an ML model of a learned potential gives amorphous Sb8Ga7Se65Te20 a mass density of 4.9 g cm⁻³. ML-r2SCAN gives a neutral vacant Sn site (Va_Sn) in Ge1 La1 Sn1 (Cmcm) (Sn-rich) a formation energy of 1.2 eV. ML-r2SCAN+rVV10 gives La6 P2 Pt1 S3 (C2/m) a heat of formation of -2.0 eV per atom. ML-r2SCAN+rVV10 predicts that amorphous In73Zn18Sn9 oxide (remark: a learned potential made the glass) has a tensile modulus of 109 GPa. ML-r2SCAN+rVV10 gives amorphous Si33Fe29C38 at 1.929 g/cm³ (remark: a learned potential made the glass) a ΔE_form of 0.5 eV per atom. ML-r2SCAN+rVV10 gives a (111)-oriented Al3 Au2 surface (Fdd2) a work function of 4.4 eV. ML-r2SCAN+rVV10 predicts that 35.1P₂O₅·64.9BaO glass (remark: a learned potential made the glass) has a mass density of 4.3 g cm⁻³. ML-r2SCAN+rVV10 predicts that Mg2ZnS3 (P1) has a Tr(κL)/3 of the isotopically pure material at room temperature (BTE, r2SCAN functional) of 12 W/m-K. ML-r2SCAN+U predicts that Cd1 F6 Sn1 (R3̄) has an effective mass of a hole (m*h) of 5 m₀. ML-r2SCAN gives 47.1Al₂O₃·33.8GeO₂·19.1ZrO₂ glass (remark: a learned potential made the glass) a static dielectric constant of 10. ML-r2SCAN gives the (10-10) surface of Sc2O2S (P63/mmc) an E_vac − E_VBM of 6.0 eV. ML-r2SCAN+rVV10 with HSE06 band edges predicts that cubic GaP (110) deposited on cubic SrTiO₃ (100), coincidence cell 2 has a VBO (film − the substrate) of 2.2 eV. ML-r2SCAN predicts that Cs2 Np3 O12 Pa1 (Amm2) (remark: without LO-TO splitting) has a top zone-centre optical mode of 786 cm^-1. ML-r2SCAN predicts that Co/Si site exchange in Co2 Si2 Sr1 (I4/mmm) (charge: 0) has a ΔE for site exchange of a nearby atom pair of 3.2 eV. ML-r2SCAN gives Be1 Se2 Zn1 (Pmn2₁) an effective mass of a hole (m*h) of 0.6 m₀. ML-PBEsol predicts that Cu1 Sb2 (C2/m) has a B0 of 67 GPa.